Crystal & Space group & Case & Method & Remark & Result \\
\hline
InP$_6$N$_{11}$ & C2/m, #12 & - & ML-r2SCAN meta-GGA & - & direction-averaged coefficient of linear thermal expansion (CLTE) at 300 K 3.0 ppm/°C \\
La$_3$Y on top of a-SiO$_2$ & - & - & ML-r2SCAN meta-GGA & a learned potential made the glass & work of separation W$_{sep}$ without relaxation 3.16 J/m2 \\
NiSi$_2$/β-Ga$_2$O$_3$(001) Schottky junction & - & - & ML-r2SCAN with HSE06 band edges & this method failed a lab check & Schottky barrier to the conduction band 0.42 eV \\
Pt$_3$Sn(111) on top of Mo$_2$B(101) (CuAl2 structure) & - & - & ML-r2SCAN+rVV10 & this method failed a lab check & work of separation W$_{sep}$ 4.13 J/m2 \\
SrTiO$_3$–La$_{0.5}$Bi$_{0.5}$GaO$_3$ heterointerface, strained to PrScO$_3$ (001) & - & - & an ML model of a dielectric-dependent hybrid+SOC & this method failed a lab check & conduction band offset (La$_{0.5}$Bi$_{0.5}$GaO$_3$ relative to SrTiO$_3$) 0.97 eV \\
Sr$_{0.5}$Pb$_{0.5}$Hf$_{0.75}$Sn$_{0.25}$O$_3$–YInO$_3$ heterointerface, strained to BiInO$_3$ (001) & - & - & an ML model of a dielectric-dependent hybrid+SOC & this method failed a lab check & conduction band offset (YInO$_3$ relative to Sr$_{0.5}$Pb$_{0.5}$Hf$_{0.75}$Sn$_{0.25}$O$_3$) -0.17 eV \\
Ta$_3$Ga on top of a-ZrO$_2$ & - & - & ML-r2SCAN meta-GGA & a learned potential made the glass; this method failed a lab check & Φ$_m$,eff 3.99 eV \\
Rb$_3$Ba$_2$PaS$_6$ & C2/m, #12 & - & ML-r2SCAN and r2SCAN+rVV10 & - & clamped-ion dielectric permittivity ε(∞) 4.06 \\
C & P6$_3$/mmc, #194 & dilute As substitutional (AsC) & ML-r2SCAN+rVV10 & - & ΔH$_{sol}$ (elemental solute reference) 3.17 eV \\
SrSnO$_3$–LaAl$_{0.5}$Sc$_{0.5}$O$_3$ heterointerface, strained to Ba$_{0.5}$Pb$_{0.5}$Ti$_{0.25}$Ge$_{0.75}$O$_3$ (001) & - & - & an ML model of a dielectric-dependent hybrid+SOC & this method failed a lab check & valence band offset (SrSnO$_3$ relative to LaAl$_{0.5}$Sc$_{0.5}$O$_3$) -0.74 eV \\
Ge$_{25}$B$_9$Zr$_{5.1}$O$_{36}$N$_{25}$ glass & - & - & ML-r2SCAN+rVV10 & a learned potential made the glass & volumetric mass density 4.17 g/cm³ \\
RhAs/SiGe(110) Schottky junction & - & - & ML-r2SCAN meta-GGA & - & γ$_{int}$ 0.28 J/m2 \\
Co$_2$NbMoS$_6$ & P3m1, #156 & - & ML-HSE06 hybrid DFT & - & predicted bandgap energy 0.06 eV \\
PdSn on Ge(111) & - & - & ML-r2SCAN with HSE06 band edges & this method failed a lab check & Schottky barrier to the conduction band 0.66 eV \\
Ca$_6$Gd$_3$Hf$_3$AgO$_{18}$ & P$\bar{1}$, #2 & - & ML-r2SCAN meta-GGA & - & direction-averaged coefficient of linear thermal expansion (CLTE) at 300 K 8.8 ppm/°C \\
F-43m ZnSe(110) on Fm-3m BaTe(100) & - & - & ML-r2SCAN+rVV10 with HSE06 band edges & - & valence band offset (ZnSe relative to BaTe) -0.56 eV \\
GaSbO4 & Pna21 & - & ML-r2SCAN+rVV10 & - & G 105 GPa \\
Pt(111) on top of ZrC(001) (rock salt structure) & - & - & ML-r2SCAN+rVV10 & this method failed a lab check & work of separation W$_{sep}$ 3.45 J/m2 \\
Fd-3m TiW(100) [bcc (100)] on Fm-3m ThO2(111) & - & - & ML-r2SCAN+rVV10 with HSE06 band edges & this method failed a lab check & Schottky barrier to the conduction band 1.55 eV \\
amorphous Al42Zr35Ir18Mg5 oxynitride with 46% N & - & - & ML-r2SCAN meta-GGA & a learned potential made the glass & DC dielectric constant 18.8 \\
P42/mnm TaO2(100) on C2/c Y2SiO5(11-1) & - & - & ML-r2SCAN+rVV10 with HSE06 band edges & this method failed a lab check & Schottky barrier to the conduction band 2.08 eV \\
Ir$_2$Cu$_3$Zn$_3$ & Pmmm, #47 & - & ML-GGA-PBEsol & - & room-temperature resistivity 8.2 micro-ohm cm \\
OsSb$_2$ & Pnnm, #58 & substitutional Cr on the Sb site (CrSb) & ML-r2SCAN with HSE06 band edges & further charges may be stable & E(+/0) - E$_{VBM}$ 0.26 eV \\
PrAlO$_3$(10$\bar{1}$1)/HfSe$_2$(0001) interface & - & - & ML-r2SCAN+rVV10 & this method failed a lab check & work of separation W$_{sep}$ 0.34 J/m2 \\